Estimates, from a fitted model

# ML-estimated mean atomic volume [Å³]
BaLi(SbS2)3 | 25
TlPtAsS3 | 23
AlNaK₂P₂ | 25
RhH₁₀N₂SF₅ | 8.7
ZrSi₃Pd | 15.9
InNa₂LiP₂ (No. 64) | 21
CeB₅ClO₁₁ | 12.8
TeH₉Se₂Cl₅O₃ (No. 14) | 16.1
PNa₈CSN₃O₄ | 14.8
Sr₃Ag₂H₂₄O₁₂F₁₂ | 10.0
LiNaS | 17.9
W₂Sr₄NaN₇ | 16.8
ZnW₀.₇Mo₀.₃O₄ (No. 13) | 11.1
Cs₃Y₁.₅Bi₀.₅Br₉ | 38
Mn₃Cu₀.₁Zn₀.₉N₀.₉₅ | 12.0
BaAlC | 23
Pd₂BeHo | 16.1
RbCr₃Cu₂S₈ | 18.6
SiAg₂H₆N₂O₄F₆ | 10.7
TlCa1.92Ba0.08Nb3O10 | 13.9
TiO2.01H0.018Cl0.002 | 10.8
Pt₂Si₂O₇Br₉H₁₅ | 16.2
ZrCaB₂O₆ | 11.2
Cu₂Ba₅O₂Sb₄ | 29
CAsON₁.₅Ag₀.₅S₂F₅ | 16.2
V₂CaCd₂O₈ | 13.2
Mg6Ga6CoSe16 | 24
KH4N3O2C2 | 10.7
Ca₀.₆Cu₃.₄ClO₆F | 13.5
CeSH | 18.0
P₂PdS₄ (No. 43) | 22
Tb₃Te₄Cl₅O₁₀ | 19.8